CuInS₂(101) (I4̄2d) covered by ZrSiO₄(100) (I4₁/amd)
functional: ML-r2SCAN+rVV10
remark: this method failed a lab check
work of separation: 0.67 J m-2

MgIn₂S₄(100) (Fd3̄m) covered by Al(110) (Fm3̄m)
functional: ML-r2SCAN+rVV10
remark: this method failed a lab check
work of separation: 1.23 J m-2